Machine-learning estimates, not calculations

Q: What does ML-r2SCAN+rVV10 give for P-3m1 SiTe2(10-10) on Cmcm Nb2B3(010)?
A: The work per unit area to separate the interface into two free surfaces is 2.86 J/m².

Q: What does ML-r2SCAN+rVV10 give for a ScRh$_3$(110) [Pm-3m]/CaPtF$_6$(01-12) [R-3] stack (remark: this method failed a lab check: work of separation)?
A: The work per unit area to separate the interface into two free surfaces is 2.77 J/m².

Q: What does ML-r2SCAN+rVV10 give for Fm-3m Ca(110) on P-3m1 CaMg2Sb2(0001) (remark: this method failed a lab check: work of separation)?
A: The work per unit area to separate the interface into two free surfaces is 1.06 J/m².

Task: estimate the ML-r2SCAN+rVV10 result for a Cr$_3$C$_2$(001) [Pnma]/ScAs(100) [Fm-3m] stack.
Answer: work per unit area to separate the interface into two free surfaces 2.89 J/m²